| formula | symmetry | method | remark | result |
|---|---|---|---|---|
| amorphous Si-doped ZrO₂ (24 cation % Si) | - | ML-r²SCAN+rVV10 | a learned potential made the glass | Young modulus 119 GPa |
| Al₈CuZr₂ | P4/mmm, No. 123 | ML-r2SCAN meta-GGA | - | shear modulus of elasticity 63 GPa |
| La₂CoSn₂Ge₂IrPd₂ | I4̄m2, No. 119 | ML-r2SCAN meta-GGA | - | bare plasma frequency ωpl 3.13 eV |
| (1 0 2)-oriented PtMoZr₂ surface | P4/mmm, No. 123 | ML-r2SCAN meta-GGA | - | work function 4.10 eV |
| Zn₂Ca₅Cs₂Po₂As₄ | P4₂/mnm, No. 136 | ML-r2SCAN meta-GGA | - | electronic dielectric permittivity εel (r2SCAN meta-GGA) 7.06 |
| P4/ncc Sr₃SiO₅(110) covered by P4/mmm TiAlN₂(001) [rock salt (100)] | - | ML-r²SCAN+rVV10 with HSE06 band edges | this method failed a lab check | Schottky barrier to the conduction band 1.54 eV |
| (112̄0)-oriented Cu₇PtPd₄ surface | P3̄m1, No. 164 | ML-r2SCAN meta-GGA | - | surface formation energy 1.67 J/m² |
| Na(110)/Zr-terminated SrZrO₃(101) stack | - | ML-r²SCAN+rVV10 | this method failed a lab check | interface separation energy 0.74 J/m² |